Estimates from a network trained on simulations for real and hypothetical materials

We ran ML-r2SCAN on tetragonal ScWPt6 (P4/mmm) and found that its maximum plasma frequency is 3.05 eV.
When hexagonal NaYSb2As4Pd9 (P-6m2) is calculated with ML-r2SCAN, the cohesive energy with SOC is 4.00 eV atom⁻¹.
When ZrNb2Co (P21/m) is calculated with ML-r2SCAN, the interband ε2 at 1.5 eV is 37.3.
We ran ML-r2SCAN on tetragonal Ca2In4GaAl3 (P-4m2) and found that its interband ε2 at 0.5 eV is 33.5.
We ran ML-r2SCAN on CrMnPtZn (F-43m) and found that its Debye temperature θD is 315 K.
We ran ML-r2SCAN on tetragonal AgZn2MnSe4 (I-42m) and found that its cv at 298 K is 0.314 J/g·K.
We ran ML-r2SCAN+rVV10 on YVO4(100) covered by Rh(001) (remark: this method failed a lab check) and found that its contact angle (CA) is 129 deg.
When a Zn-on-Mg substitution (Zn_Mg) in antifluorite magnesium silicide (in the growth that favours it most) is calculated with ML-r2SCAN with HSE06 band edges (remark: further charges may be stable), the formation energy (charge 0, Fermi level at VBM) is 0.36 eV.